At the ML-r2SCAN meta-GGA level, a crystalline MoSb gate electrode on a-HfO$_2$, with 4.5 O/nm² at the interface (remark: a learned potential made the glass; this method failed a lab check) shows an effective work function (EWF) of 4.75 eV.
According to ML-r2SCAN meta-GGA, a crystalline Al$_3$Zr gate electrode on a-HfO$_2$, with 4.5 O/nm² at the interface (remark: a learned potential made the glass; this method failed a lab check) has an effective work function (EWF) of 3.57 eV.
According to ML-r2SCAN meta-GGA, a largely disordered MoTc gate electrode on a-Al$_2$O$_3$, with 2 O/nm² at the interface (remark: a learned potential made the glass; this method failed a lab check) has an effective work function (EWF) of 4.43 eV.
At the ML-r2SCAN meta-GGA level, crystalline V3TaN4 on amorphous ZrO2 with 2 O/nm² between them (remark: a learned potential made the glass; this method failed a lab check) shows an effective work function (EWF) of 4.22 eV.
According to ML-r2SCAN meta-GGA, a crystalline Ti$_3$MoN$_4$ gate electrode on a-SiO$_2$ (remark: a learned potential made the glass; this method failed a lab check) has an effective work function (EWF) of 3.57 eV.
According to ML-r2SCAN meta-GGA, a crystalline Ir$_3$Zr gate electrode on a-Al$_2$O$_3$, with 7 O/nm² at the interface (remark: a learned potential made the glass; this method failed a lab check) has an effective work function (EWF) of 5.26 eV.
At the ML-r2SCAN meta-GGA level, crystalline TiRh on amorphous ZrO2 with 2 O/nm² between them (remark: a learned potential made the glass; this method failed a lab check) shows an effective work function (EWF) of 3.84 eV.
According to ML-r2SCAN meta-GGA, a PtZn gate electrode on a-HfO$_2$ (remark: a learned potential made the glass; this method failed a lab check) has an effective work function (EWF) of 4.23 eV.
According to ML-r2SCAN meta-GGA, a largely disordered Pt$_3$N gate electrode on a-Al$_2$O$_3$, with 4.5 O/nm² at the interface (remark: a learned potential made the glass; this method failed a lab check) has an effective work function (EWF) of 5.92 eV.
According to ML-r2SCAN meta-GGA, a crystalline WReC$_2$ gate electrode on a-HfO$_2$, with 4.5 O/nm² at the interface (remark: a learned potential made the glass; this method failed a lab check) has an effective work function (EWF) of 5.16 eV.
At the ML-r2SCAN meta-GGA level, BePd on amorphous Al2O3 (remark: a learned potential made the glass; this method failed a lab check) shows an effective work function (EWF) of 4.20 eV.
At the ML-r2SCAN meta-GGA level, a MgIr gate electrode on a-Al$_2$O$_3$ (remark: a learned potential made the glass; this method failed a lab check) shows an effective work function (EWF) of 3.48 eV.
According to ML-r2SCAN meta-GGA, Mo3Zn on amorphous SiO2 (remark: a learned potential made the glass; this method failed a lab check) has an effective work function (EWF) of 4.03 eV.
At the ML-r2SCAN meta-GGA level, a crystalline Ti$_3$HfC$_4$ gate electrode on a-Al$_2$O$_3$, with 2 O/nm² at the interface (remark: a learned potential made the glass; this method failed a lab check) shows an effective work function (EWF) of 3.56 eV.
At the ML-r2SCAN meta-GGA level, largely disordered NiTa on amorphous ZrO2 (remark: a learned potential made the glass; this method failed a lab check) shows an effective work function (EWF) of 3.85 eV.
At the ML-r2SCAN meta-GGA level, an Ir$_3$Nb gate electrode on a-HfSiO$_4$ (remark: a learned potential made the glass; this method failed a lab check) shows an effective work function (EWF) of 4.70 eV.
At the ML-r2SCAN meta-GGA level, a Fe$_3$W gate electrode on a-ZrO$_2$ (remark: a learned potential made the glass; this method failed a lab check) shows an effective work function (EWF) of 4.24 eV.
At the ML-r2SCAN meta-GGA level, a crystalline MoTa gate electrode on a-Al$_2$O$_3$ (remark: a learned potential made the glass; this method failed a lab check) shows an effective work function (EWF) of 4.15 eV.
At the ML-r2SCAN meta-GGA level, a crystalline MoVN$_2$ gate electrode on a-HfO$_2$ (remark: a learned potential made the glass; this method failed a lab check) shows an effective work function (EWF) of 3.99 eV.
At the ML-r2SCAN meta-GGA level, a Mn gate electrode on a-SiO$_2$ (remark: a learned potential made the glass; this method failed a lab check) shows an effective work function (EWF) of 4.25 eV.
According to ML-r2SCAN meta-GGA, a crystalline Hf$_3$ScN$_4$ gate electrode on a-Al$_2$O$_3$, with 7 O/nm² at the interface (remark: a learned potential made the glass; this method failed a lab check) has an effective work function (EWF) of 4.67 eV.
At the ML-r2SCAN meta-GGA level, a PtTa gate electrode on a-HfO$_2$ (remark: a learned potential made the glass; this method failed a lab check) shows an effective work function (EWF) of 4.03 eV.
According to ML-r2SCAN meta-GGA, crystalline AlW on amorphous HfSiO4 with 4.5 O/nm² between them (remark: a learned potential made the glass; this method failed a lab check) has an effective work function (EWF) of 4.25 eV.
At the ML-r2SCAN meta-GGA level, an Al$_3$Be gate electrode on a-HfO$_2$ (remark: a learned potential made the glass; this method failed a lab check) shows an effective work function (EWF) of 3.48 eV.